# Estimates from a network trained on simulations (not calculations)

crystal	space group	system	method	remark	result
Y5Ag24	I-43m	Ag and Y on each other's sites, charge: 0	ML-DFT (r2SCAN)	-	close anti-site pair energy 1.13 eV
amorphous Y59La41 oxide	-	-	ML-r2SCAN+rVV10	a learned potential made the glass	density 5.55 g/cm3
Ti₆Mo₂Bi	R3̄	-	ML-DFT (r2SCAN)	-	modulus of rigidity 49.0 GPa
LaAu2Ga3	P6/mmm	(10-10) surface	ML-RPBE	-	DFT (RPBE) adsorption energy for C* 3.14 eV
Ca₈Y₂Au	Cm	-	ML-DFT (r2SCAN)	-	ħω_p 1.62 eV
BiRhWO₆	P3	(101̄1) facet, from the bulk band edges	ML-DFT (r2SCAN)	-	ionisation energy 5.81 eV
Sc₃MoN₄	Pm3̄m	neutral V(N), at the N-rich extreme	ML-DFT (r2SCAN)	-	defect formation enthalpy ΔH_f 2.71 eV
Ti₃H₃O₃Br₃	C2/c	-	ML-r2SCAN+rVV10	-	m_h* 2.21 m0